{"compound": "ScPd₂Ga in contact with β-Ga₂O₃(100)", "method": "ML-r2SCAN with HSE06 band edges", "remark": "this method failed a lab check", "barrier height Φ_Bn [eV]": 0.10}
{"compound": "cubic TiN(100)/monoclinic Y₂Si₂O₇(110)", "method": "ML-r2SCAN+rVV10 with HSE06 band edges", "remark": "this method failed a lab check", "barrier height Φ_Bn [eV]": 1.70}
{"compound": "P63/mmc Mg(0001) on Fd-3m C(100), fit 3", "method": "ML-r2SCAN+rVV10 with HSE06 band edges", "remark": "this method failed a lab check", "barrier height Φ_Bn [eV]": 4.32}
{"compound": "Re(0001) on HfO2(110) (polar orthorhombic hafnia structure)", "method": "ML-r2SCAN+rVV10 with HSE06 band edges", "barrier height Φ_Bn [eV]": 2.58}
{"compound": "cubic C₃Hf₄N", "space_group": "Pm-3m", "method": "ML-r²SCAN", "bulk resistivity at room temperature [micro-ohm cm]": 13.6}
{"compound": "Si-Al-O-N glass (cation ratio Si:Al = 71:29, N/(N+O) = 0.42)", "method": "ML-r2SCAN with HSE06's shift", "remark": "a learned potential made the glass; this method failed a lab check", "predicted Tauc gap [eV]": 5.33}
{"compound": "amorphous Ge34As10Se56", "method": "an ML model of a learned potential", "density [g/cc]": 4.35}
{"compound": "cubic Al₄As₃Sb", "space_group": "P-43m", "system": "C at the As position (CAs)", "method": "ML-r2SCAN+rVV10 with HSE06 band edges", "remark": "further charges may be stable", "(0/−1) CTL above the VBM [eV]": 0.07}
{"compound": "(110) cubic Pt₅Se₈ surface", "space_group": "F-43m", "method": "ML-RPBE", "E_ads of OH (RPBE) [eV]": 0.58}
{"compound": "(100) orthorhombic Bi₂MgPd surface", "space_group": "Pmn2₁", "method": "ML-RPBE", "O adsorption energy (RPBE) [eV]": -0.12}
{"compound": "LiAg", "space_group": "I41/amd", "method": "ML-r²SCAN", "Drude plasma energy ħΩ_p [eV]": 6.83}
{"compound": "CrB on AlGaN2(0001)", "method": "ML-r²SCAN", "interfacial energy σ [J m⁻²]": 2.78}
{"compound": "cubic Ba₄N₁₂P₆S", "space_group": "I-43m", "method": "ML-r2SCAN+rVV10", "shear elastic modulus [GPa]": 70}
{"compound": "LuAsO4", "space_group": "I41/amd", "system": "(101) surface", "method": "ML-r²SCAN", "γ_surf [J m⁻²]": 1.17}
{"compound": "Nd2GdO3", "space_group": "Immm", "system": "(150) surface", "method": "ML-r²SCAN", "E_vac − E_F [eV]": 2.83}
{"compound": "hexagonal As₂MoTa", "space_group": "P-6m2", "method": "ML-r²SCAN", "predicted E_g [eV]": 0.00}
{"compound": "interface of InGaAs (In content 50%) with SiGe (Ge content 28.125%), pseudomorphic on Si₀.₇₅Ge₀.₂₅(001)", "method": "ML-HSE06 with spin–orbit coupling", "remark": "this method failed a lab check", "E_c(Si₀.₇₁₈₇₅Ge₀.₂₈₁₂₅) - E_c(In₀.₅Ga₀.₅As) [eV]": 0.04}
{"compound": "Zr–Ge–As glass (23 at.% Zr, 44 at.% Ge and 33 at.% As)", "method": "ML-r2SCAN+rVV10", "remark": "a learned potential made the glass", "density [g/cc]": 5.84}
{"compound": "trigonal Bi₂MoO₆", "space_group": "P321", "method": "ML-r²SCAN", "high-frequency dielectric constant ε_∞": 6.34}
{"compound": "interface of Hg₀.₀₆₂₅Cd₀.₁₈₇₅Mg₀.₇₅Se with Al₀.₈₁₂₅Ga₀.₁₈₇₅P₀.₂₅Sb₀.₇₅, pseudomorphic on In₀.₂₅Al₀.₇₅Sb(001)", "method": "ML-HSE06 with spin–orbit coupling", "remark": "this method failed a lab check", "E_v(Hg₀.₀₆₂₅Cd₀.₁₈₇₅Mg₀.₇₅Se) - E_v(Al₀.₈₁₂₅Ga₀.₁₈₇₅P₀.₂₅Sb₀.₇₅) [eV]": -1.57}
{"compound": "(010) monoclinic Bi₂MgPd₃ surface", "space_group": "C2/m", "method": "ML-r²SCAN", "E_vac − E_F [eV]": 4.23}
{"compound": "Fm-3m CsF(100) on Cmcm TiSi2(010)", "method": "ML-r2SCAN+rVV10", "remark": "this method failed a lab check", "work per unit area to separate the interface into two free surfaces [J m⁻²]": 0.84}
{"compound": "monoclinic CsNa₃Se₂", "space_group": "C2/m", "method": "ML-r²SCAN", "shear elastic modulus [GPa]": 10.2}
{"compound": "BeAl2O4", "space_group": "Pnma", "system": "(210) surface", "method": "ML-r²SCAN", "γ_surf [J m⁻²]": 1.90}